According to ML-r²SCAN, quasi-harmonic to first order, Ta24Cr3As3C14 (P213) has a r2SCAN-calculated average linear thermal expansivity at T = 300 K of 5 ppm/°C.
According to ML-r²SCAN+rVV10, amorphous As25Ge18Te57 (remark: a learned potential made the glass) has a formation energy per atom (E_form) of 0.1 eV per atom.
According to ML-DFT (r2SCAN), LiBa3Sn4 (Pmm2) has a shear modulus μ of 20 GPa.
According to ML-r²SCAN+rVV10, the (100) surface of Ba3HfNb4O15 (P4bm) has an E_vac − E_VBM of 5.8 eV.
According to ML-r²SCAN+rVV10 with HSE06 band edges, a tetragonal tetrapalladium sulfide (100) contact to cubic carbon(111) (remark: this method failed a lab check) has an n-type SBH of 4.1 eV.
At the ML-hybrid DFT (HSE06) level, Li4Sn2P4Se3S9 (P2_1/c) shows an ion-clamped dielectric constant of 5.9.
At the ML-hybrid DFT (HSE06) level, GaVO4 (I-4) shows an ion-clamped dielectric constant of 2.6.
At the ML-DFT (r2SCAN) level, the (011) surface of Ba10Mn2As3N5 (P21/c) shows a surface energy γ of 0.5 J/m².